A fitted model's guesses for known or invented materials

When the Mg2Al2O5 (010) surface (Pbam) is calculated with ML-r²SCAN, the surface energy is 1.6 J/m².
When amorphous Si42Te32S26 is calculated with ML-r2SCAN+rVV10 (remark: a learned potential made the glass), the Young's modulus is 22 GPa.
We ran ML-r2SCAN+rVV10 with HSE06 band edges on MgWO4(−111) covered by Pb(111) and found that its electron barrier is 0.4 eV.
When 59SiO2–41TiO2 glass (mol%) is calculated with ML-r²SCAN (remark: a learned potential made the glass), the estimated gap with tail states is 3.3 eV.
We ran ML-r2SCAN+rVV10 on the (301) surface of Cs2Ba6Te7 (P42nm) and found that its surface energy is 0.4 J/m².
We ran ML-r2SCAN+U on Ni3S4O10Br2 (C2/m) and found that its mean electron mass is 11 electron masses.
When a Be2Ga2O5 gate dielectric on Ge7Sn is calculated with ML-r2SCAN with hybrid band edges (remark: a learned potential made the glass; this method failed a lab check), the electron barrier is 2.0 eV.
When the interface of InP with AlP1−xSbx (x = 0.75) (substrate: InP(001)) is calculated with ML-HSE06 + spin-orbit coupling (remark: this method failed a lab check), the hole barrier from the first layer into the second is -0.7 eV.
When Mg and Ni on each other's sites in MgNi3 (Pm-3m) (charge: 0) is calculated with ML-r²SCAN, the energy to exchange two nearby atoms is 0.7 eV.
We ran ML-r²SCAN on Rh in Pd at 550 K and found that its free energy of segregation to grain boundaries is -0.1 eV.
We ran ML-r2SCAN+rVV10 with HSE06 band edges on P63/mmc Ti2InN(10-10) on P21/c Ag2SiS3(001) (remark: this method failed a lab check) and found that its electron barrier is 0.7 eV.
When Ni4CuGa3 (Im-3m) is calculated with ML-r²SCAN, the energy of formation is -0.3 eV per atom.